Estimates, from a fitted model

ML-estimated energy gap [eV]:
Cs2SnI1.49Br4.51 = 2.12
K2SnI6 = 1.52
Ca0.05Ba0.95ClF = 7.83
Rb0.99K0.01CaF3 = 10.94
K3TbV2O8 = 3.56
As0.96Sb0.04 = 0.76
Sr0.05Mg0.95O = 7.39
Sr4KAl3O9 = 5.79
LaY0.02Bi0.98SeSO = 0.48
SbAlTe1.6Se2.4 = 1.04
Tm0.78Lu0.22VO4 = 3.66
La0.26Bi1.74S3 = 0.95
Pb0.81Sr0.19S = 1.18
Fe2S3 = 0.82
BiBrS0.97Se0.03 = 1.88
CuBiClO2 (P21/m) = 1.77